Estimates, from a fitted model

ML-estimated thermal conductivity κ [W/(m K)]
CdSiSb2 is 4.68
SmNiSF3 is 2.06
RbAs2Ru2 is 11.0
Ba0.77Ca0.23F2 is 2.61
SmZrSb is 9.7
Mg3Zr2S7 is 1.93
BeGeAs2 is 37.1
Ho1.98Zn0.02O3 (Ia-3) is 7.9
LiYCr2O8 is 4.02
SrAg2GeSe4 is 0.51
TlPrS3 is 0.92
Ag3AsSe4 (I-42m) is 0.401
Er2PbO4 is 1.98
Cu0.75Ag0.2In0.97Pb0.03Te2 is 1.76
Ho4MgCu is 5.5
Mn3Ge2S6 is 2.38
Li0.56K0.44InS2 is 2.39
Cd2Ge is 12.1
CuZrGeS4 is 1.26
Al2I3 is 1.31
Ni3Sb2 is 23.6
Ge0.05Te0.95O is 2.22
Nb3FeSe6 is 2.21
La6I7 is 9.1
NbCuS2 is 4.47
Na0.96In0.4Sn1.6O4 is 4.37
W0.9Mo0.1Se2 is 25.1
ZnGe0.85S0.15As2 (I-42d) is 4.71
Ba3Sr4Ga3O9F5 is 1.97
SrMnH6 is 3.10
NaBiSO is 1.20
Sc1.18Yb0.82Si2O7 is 5.1